Surrogate-model predictions

ML-estimated r2SCAN+rVV10 predicts that Pm-3m LaPb3(100) on an I4/mcm Co2B(101) substrate has an interface separation energy of 2.59 J/m2.
ML-estimated r2SCAN+rVV10 gives P21/m Ir4Si5(001) on R-3m RbHoSe2(11-20) (remark: this method failed a lab check: work of separation) an interface separation energy of 1.22 J/m2.
ML-estimated r2SCAN+rVV10 predicts that Cmcm CrB(010) on a Fd-3m MgSc2S4(100) substrate (remark: this method failed a lab check: work of separation) has an interface separation energy of 1.43 J/m2.
ML-estimated r2SCAN+rVV10 predicts that Pm-3m ScRh3(111) on I4/mmm In(110) has an interface separation energy of 2.9 J/m2.
ML-estimated r2SCAN+rVV10 gives Fm-3m Au(111) on Pm-3m TmTl(111) an interface separation energy of 2.6 J/m2.
ML-estimated r2SCAN+rVV10 predicts that Cmcm BaPd(010) on a Fm-3m CdF2(110) substrate (remark: this method failed a lab check: work of separation) has an interface separation energy of 1.51 J/m2.
ML-estimated r2SCAN+rVV10 gives P-6m2 WC(10-10) on Fd-3m YRh2(111) an interface separation energy of 3.94 J/m2.
ML-estimated r2SCAN+rVV10 gives I-4 InPS4(100) on a R-3m Bi2Se3(0001) substrate an interface separation energy of 0.17 J/m2.
ML-estimated r2SCAN+rVV10 predicts that Zr(0001) on HfN(001) (rock salt structure) (remark: this method has passed no lab check, and failed one on pairs that react) has a work of interfacial separation per unit area of 3.38 J/m2.
ML-estimated r2SCAN+rVV10 gives I-42m Zr3GeO8(001) on P4/mmm TlAlF4(001) an interface separation energy of 0.38 J/m2.
ML-estimated r2SCAN+rVV10 gives P42/mnm SnO2(110) on a Fd-3m Ge(111) substrate an interface separation energy of 1.75 J/m2.
ML-estimated r2SCAN+rVV10 predicts that Pnma HfSi(001) on a R-3c AlF3(11-20) substrate (remark: this method failed a lab check: work of separation) has an interface separation energy of 0.74 J/m2.
ML-estimated r2SCAN+rVV10 predicts that P-42m AgIn5Se8(001) on a Pnma LaAsTe(001) substrate has an interface separation energy of 0.57 J/m2.
ML-estimated r2SCAN+rVV10 gives Fm-3m CoSi2(110) on an I4/mmm Rb2HgO2(101) substrate (remark: this method failed a lab check: work of separation) an interface separation energy of 0.44 J/m2.
ML-estimated r2SCAN+rVV10 predicts that the Au(001)–BaO(110) (rock salt structure) interface (remark: this method failed a lab check: a work of adhesion's change between two substrates) has a work of interfacial separation per unit area of 1.04 J/m2.
ML-estimated r2SCAN+rVV10 gives Pm-3m NbO(100) on a P-6m2 WN(0001) substrate an interface separation energy of 5.34 J/m2.
ML-estimated r2SCAN+rVV10 gives Fm-3m NdSe(100) on Pm-3m ZrRu(110) an interface separation energy of 2.01 J/m2.
ML-estimated r2SCAN+rVV10 predicts that Im-3m Cr(100) on a Fm-3m LiF(100) substrate (remark: this method failed a lab check: work of separation) has an interface separation energy of 0.77 J/m2.
ML-estimated r2SCAN+rVV10 gives Fm-3m LiH(100) on C2/m Al2O3(100) an interface separation energy of 1.3 J/m2.
ML-estimated r2SCAN+rVV10 predicts that P63/mmc TaS2(0001) on a Pnma ThSe2(001) substrate (remark: this method failed a lab check: work of separation) has an interface separation energy of 0.74 J/m2.
ML-estimated r2SCAN+rVV10 gives Pm-3m TaIr3(100) on a R-3m Bi4Se3(0001) substrate an interface separation energy of 2.51 J/m2.
ML-estimated r2SCAN+rVV10 gives Pm-3m TbMg(100) on an I4/mmm TiAl3(101) substrate an interface separation energy of 2.73 J/m2.
ML-estimated r2SCAN+rVV10 predicts that Ia-3 La2O3(110) on I-42d CuAlS2(101) has an interface separation energy of 1.58 J/m2.
ML-estimated r2SCAN+rVV10 predicts that Fm-3m Ag(110) on Cmce Ga(111) has an interface separation energy of 1.84 J/m2.
ML-estimated r2SCAN+rVV10 gives Pm-3m LaCd(110) on a P6/mmm SrPd5(0001) substrate an interface separation energy of 3.73 J/m2.
ML-estimated r2SCAN+rVV10 gives I4/m Nb5Se4(100) on a Pm-3m ScAl3(110) substrate an interface separation energy of 1.25 J/m2.
ML-estimated r2SCAN+rVV10 predicts that P63/mmc NiSb(0001) on a P6/mmm NbB2(11-20) substrate has an interface separation energy of 3.71 J/m2.
ML-estimated r2SCAN+rVV10 predicts that Pnma K2SO4(001) on a Pnnm InS(010) substrate has an interface separation energy of 0.2 J/m2.
ML-estimated r2SCAN+rVV10 gives F-43m InAs(111)A on a P-3m1 CaMg2Bi2(0001) substrate an interface separation energy of 0.75 J/m2.
ML-estimated r2SCAN+rVV10 gives the Na(110)–TiO2-terminated BaTiO3(001) (cubic perovskite structure) interface (remark: this method failed a lab check: a work of adhesion's change between two substrates) a work of interfacial separation per unit area of 1.54 J/m2.
ML-estimated r2SCAN+rVV10 predicts that Pnma P2O5(100) on Fm-3m Rb2TeCl6(100) has an interface separation energy of 0.19 J/m2.
ML-estimated r2SCAN+rVV10 gives Fm-3m Au(111) on an I-4 Ti3Ge(101) substrate an interface separation energy of 3.43 J/m2.